Predictions of a model fitted to DFT for possibly hypothetical materials (not calculations):

LaCu$_2$GaAl (P$\bar{4}$3n, cubic)
functional: ML-r²SCAN
modulus of rigidity: 40.3 GPa